tetragonal TiGa3 (112) on tetragonal Ca2ZnN2 (001) / ML-r2SCAN+rVV10 with HSE06 band edges (remark: this method failed a lab check) / Schottky barrier height for electrons 0.52 eV
3C-Ag (111)/tetragonal Ta3B2 (111) junction, coincidence cell 2 / ML-r2SCAN+rVV10 (remark: this method failed a lab check) / work of separation 2.92 J m⁻²
6H-SiC (0001) contacted by Pt7Cu / ML-r2SCAN with HSE06 band edges (remark: this method failed a lab check) / Schottky barrier height for electrons 1.73 eV
Ca2Pd5Zn4 [Fmmm] / ML-r2SCAN / ħω_p 4.18 eV
2L-NbS2Br2 / ML-r2SCAN+rVV10 (remark: this method failed a lab check) / work of separation 0.224 J m⁻²
Ba3Li6Cd6Si3Te4O2 [R-3m] / ML-r2SCAN / G 28.9 GPa
Cs3Pu2Ti2TlCl15 [C2/m] / ML-r2SCAN+U / estimated E_gap 0.69 eV
ZrAg3 [Pm-3m], (110) face / ML-r2SCAN / vacuum work function 4.15 eV